formula, theory, remark, valence band step from MgS to Gd₃Ga₅O₁₂ [eV]
cubic Gd₃Ga₅O₁₂ (110) on cubic MgS (100), ML-r2SCAN+rVV10 with HSE06 band edges, 4f levels left out, -1.82